Surrogate-model predictions

With ML-HSE06, we obtain for the Zn_Zr substitutional defect next to a vacant Zr site in ZrSiO4 (space group I41/amd) (remark: shallow levels aren't counted) a position of the -4/-6 level above the VBM of 2.69 eV.
With estimated HSE06, we obtain for a nearest-neighbor pair of beryllium in place of one hafnium atom and beryllium at a hafnium site in polar orthorhombic HfO2 (space group Pca21) (remark: shallow levels aren't counted) a location of ε(-2/-4) above the valence band edge of 2.15 eV.